Ba4Sb2S (I4/mmm)
functional: ML-HSE06 hybrid DFT
electronic dielectric constant: 7.81

β-Al1.5In0.25Ga0.25O3/β-AlGaO3 on β-Al0.25Ga1.75O3(001)
functional: an ML model of a dielectric-dependent hybrid+SOC
remark: this method failed a lab check
valence band discontinuity ΔE_v (positive if higher in β-Al₁.₅In₀.₂₅Ga₀.₂₅O₃): -0.16 eV

film of YGe on Ga₂AsP (001)
functional: ML-r2SCAN meta-GGA
interfacial energy: -0.49 J m-2

amorphous Mo57Cu24Zr19
functional: ML-r2SCAN meta-GGA
remark: a learned potential made the glass
formation energy per atom (E_form): 0.22 eV atom⁻¹